Estimates, from a fitted model

# ML-estimated formation enthalpy [eV/atom]
DyTlS$_{3}$ is -1.3
Cl$_{2}$O$_{3}$ is 0.01
Rh$_{17}$S$_{18}$ is -0.47
NaH$_{2}$AlGeO$_{5}$ is -2.1
KGa(CrO$_{4}$)$_{2}$ is -1.9
LiSn2 is -0.25
AgCeCo2 is -0.14
Sr$_{3}$N$_{2}$ [Ia-3] is -0.69
CsTaS$_{3}$ is -1.3
B$_{7}$F$_{5}$ is -1.5
InOCl is -1.7
Li$_{2}$TlSe$_{2}$ is -0.9
Si$_{0.77}$Sn$_{0.23}$ is 0.03
NaAg$_{2}$N is 0.17
AlSb$_{7}$ is -0.06
Ag$_{12}$As$_{4}$Se$_{13}$ is -0.14
InNa$_{2}$Te$_{2}$ is -0.76
K$_{3}$GaH$_{6}$ [P2$_{1}$/c] is -0.26
Co$_{2}$SiPd is -0.39
K$_{2}$CuO$_{2}$ is -1.3
Pt$_{2}$Be is -0.49
Cd$_{0.37}$Sn$_{0.63}$O$_{2}$ is -1.6
Ca$_{4}$HfN$_{4}$ is -1.3
SmIO is -3.0